Estimates for ideal, clean interfaces

P4/mbm V3B2(110)/P4/nmm AgLaOS(102) was studied in estimated r²SCAN+rVV10 (remark: this method failed a lab check: work of separation), where its work of separation equals 2.7 J/m².
Pm-3m YPt3(100)/I4/mcm ditantalum boride (211) was studied in estimated r²SCAN+rVV10, where its work of separation equals 5.1 J/m².
Fm-3m ytterbium(110)/I4_1/amd yttrium disilicide (103) was studied in estimated r²SCAN+rVV10, where its work of separation equals 1.9 J/m².
Fm-3m neodymium monosulfide (100)/F-43m SiGe(110) was studied in estimated r²SCAN+rVV10 (remark: this method failed a lab check: work of separation), where its work of separation equals 1.4 J/m².
P4/mbm Nb3B2(100) on R-3m KPrO2(0001) was studied in estimated r²SCAN+rVV10 (remark: this method failed a lab check: work of separation), where its work of separation equals 0.5 J/m².
Within estimated r²SCAN+rVV10, Im-3m Fe(110) on Ibam Ba2ZnBi2(010) (remark: this method failed a lab check: work of separation) is found to have a work of separation of 1.5 J/m².
Fm-3m calcium sulfide (100)/F-43m gallium nitride (100) was studied in estimated r²SCAN+rVV10, where its work of separation equals 1.1 J/m².
Within estimated r²SCAN+rVV10, P-3m1 NiTe2(0001) on P63/mcm Hf5Si3(0001) is found to have a work of separation of 2.6 J/m².
Within estimated r²SCAN+rVV10, P63/mmc PdTe(10-10) on Pnma SrZnO2(100) (remark: this method failed a lab check: work of separation) is found to have a work of separation of 0.5 J/m².
Within estimated r²SCAN+rVV10, I-42d ZnSnP2(110) on P4/nmm LaOF(100) is found to have a work of separation of 1.3 J/m².
Fd-3m LaRh2(111)/Fd-3m LuRh2(111) was studied in estimated r²SCAN+rVV10, where its work of separation equals 4 J/m².
Pm-3m TlBr(110) on P63mc AlN(0001)B was studied in estimated r²SCAN+rVV10, where its work of separation equals 1.2 J/m².